Estimates, from a fitted model

For each compound: ML-estimated dielectric constant; ML-estimated Debye temperature [kelvins]; ML-estimated volume per atom [Å³ per atom]; ML-estimated band gap [eV]; ML-estimated bulk modulus [GPa]
BaAs2O6 is 10 413 13.83 5.01 91
Ti2NaO5 is 21 569 12.17 3.38 112
Zr3SnO8 is 22 527 11.54 5.00 192
KSbS3 is 13 192 27.4 2.07 17.5